KCaBe2(BO3)2F in P-31c / ML-DFT (r2SCAN) / formation energy from the elements -3.0 eV atom⁻¹
Zr$_{2}$Cu$_{2}$Ag in P4/mbm, no. 127 / ML-DFT (r2SCAN) / formation energy from the elements -0.1 eV atom⁻¹
ScPd2Si in Fm-3m / ML-DFT (r2SCAN) / formation energy from the elements -0.8 eV atom⁻¹
Na2LiBN2 in C2/m / ML-DFT (r2SCAN) / formation energy from the elements -0.8 eV atom⁻¹
C$_{22}$H$_{28}$K$_{2}$O$_{14}$ in I$\bar{4}$2d, no. 122 / ML-r²SCAN+rVV10 / formation energy from the elements -0.6 eV atom⁻¹
ScGeBO$_{5}$ in C2/c, no. 15 / ML-DFT (r2SCAN) / formation energy from the elements -2.7 eV atom⁻¹
Sc$_{5}$Sb$_{2}$Te$_{2}$ in I4$_{1}$/amd, no. 141 / ML-r²SCAN+rVV10 / formation energy from the elements -1.1 eV atom⁻¹
ZrNiRu$_{2}$B in P4/mmm, no. 123 / ML-DFT (r2SCAN) / formation energy from the elements -0.5 eV atom⁻¹